Properties predicted by machine learning for possibly hypothetical materials:

| Formula | Symmetry | System | Theory | Remark | VBM depth below vacuum [eV] |
|---|---|---|---|---|---|
| CuNi3AsN2O12(100) slab | No. 12 | from the bulk band edges | ML-HSE06 hybrid DFT | - | 8.3 |
| BaTb2O4(001) slab | No. 62 | from the bulk band edges | ML-HSE06 hybrid DFT | 4f levels left out | 5.8 |
| LiLaF4(110) slab | No. 88 | from the bulk band edges | ML-HSE06 hybrid DFT | - | 10.1 |
| AgInP2O7 (silver indium pyrophosphate) | No. 8 | (110) face, from the bulk band edges | ML-r2SCAN meta-GGA | - | 6.9 |
| YV3O7 | Pnma | (001) surface, from the bulk band edges | ML-r²SCAN+U | - | 4.8 |
| TiNb3Se8Br6(100) slab | No. 15 | from the bulk band edges | ML-HSE06 hybrid DFT | - | 5.7 |
| CsMgP3Se2O13(011) slab | No. 14 | from the bulk band edges | ML-r2SCAN meta-GGA | - | 7.6 |
| Ho3TaO7 | P1 | (2-12) surface, from the bulk band edges | ML-r2SCAN meta-GGA | 4f levels left out | 6.7 |
| Bi2S3 (bismuth sulphide) | No. 11 | (10-1) face, from the bulk band edges | ML-r²SCAN+rVV10 | - | 5.7 |
| HgW2Se2S2 | Pm | (101) surface, from the bulk band edges | ML-HSE06 hybrid DFT | - | 5.2 |
| LaP5 (lanthanum pentaphosphide) | No. 11 | (10-1) face, from the bulk band edges | ML-r2SCAN meta-GGA | - | 4.7 |
| Ba2B2O5 (barium pyroborate) | No. 14 | (010) face, from the bulk band edges | ML-HSE06 hybrid DFT | - | 5.6 |